HgCuSiPSe2 (102) (P21) | ML-r²SCAN | surface energy per unit area: 0.3 J/m²
FeLa3SiS7 (P63) | ML-HSE | high-frequency dielectric constant ε∞: 6.8
GaLaCaO4 (Pnma) | ML-r²SCAN | predicted Eg: 4.1 eV
VLaN2 (I-42d) | ML-r²SCAN | formation enthalpy: -1.3 eV per atom
InLu8Li6Te10Se2 (P2/m) | ML-r²SCAN | predicted Eg: 0.0 eV
LaSbTe3 (P21/m), (10-2) surface, from the bulk band edges | ML-r2SCAN+rVV10 | ionization potential (IP): 5.1 eV
AgSm2LiS4 (001) (Pnma), from the bulk band edges | ML-HSE (remark: 4f levels left out) | ionization potential (IP): 6.2 eV
Zn2SiO4 (I4/mmm), Li on Zn's site | ML-r2SCAN with HSE06 band edges (remark: further charges may be stable) | charge-state transition level (0/1-) referenced to the VBM: 0.8 eV
Li (110) on an orthorhombic perovskite-structured NaTaO3 (120) substrate | ML-r2SCAN+rVV10 with HSE06 band edges | electron Schottky barrier: -0.3 eV
P-4m2 Si3Ge(112) [diamond structure (110)] on C2/c Y2MoO6(100) | ML-r2SCAN+rVV10 with HSE06 band edges | band offset VBM(Si3Ge) − VBM(Y2MoO6): 2.5 eV
P4/nmm SnO(001) on P42/mnm ZnF2(100) | ML-r2SCAN+rVV10 (remark: this method failed a lab check) | work of interfacial separation: 0.4 J/m²
Ba2PCl (R-3m) | ML-r2SCAN+rVV10 | CBM effective mass: 0.5 m₀
Sr3B2S6 (31-2) (C2/m), from the bulk band edges | ML-r²SCAN | ionization potential (IP): 4.9 eV
Re21Zn2B6 (Fm-3m), Re and Zn on each other's sites, charge: 0 | ML-r²SCAN | energy cost of swapping two nearby atoms: 0.4 eV
CuPdSr (010) (Pnma) | an ML model of the study of adsorption in HSE06 (starting from r2SCAN's structures) | HSE06 ΔE_ads(O): -0.7 eV
NiCuIn2Mg4Se4S4 (P1) | ML-r2SCAN+rVV10 (remark: without LO-TO splitting) | ω_max(Γ): 349 cm-1